ML estimates for materials that may not exist:

| formula | theory | remark | result |
|---|---|---|---|
| Fm-3m DyH2(111) on Fm-3m Rb2PtCl6(100) | ML-r2SCAN+rVV10 | this method failed a lab check | interface separation energy 0.54 J m-2 |
| NbO(110) (niobium monoxide structure)–Pd(111) interface | ML-r2SCAN+rVV10 | this method failed a lab check | work of interfacial separation per unit area 3.63 J m-2 |